Values estimated by a neural network for real and hypothetical materials (not simulated directly):

Calculations on a neutral F vacancy in Fe2LiKRb4F12 (No. 166) (at the F-rich extreme) with ML-r2SCAN+U yield a total magnetic moment change ΔM of 1.0 Bohr magnetons.

With ML-r2SCAN, we obtain for SnGa3Ir4Ba2 (No. 115) a Fermi-level density of states of 0.44 per eV per atom.